According to ML-r²SCAN, orthorhombic RaSm<sub>2</sub>O<sub>4</sub> (No. 62) (T = 300 K) has a phonon thermal diffusivity of 1.81 mm²/s.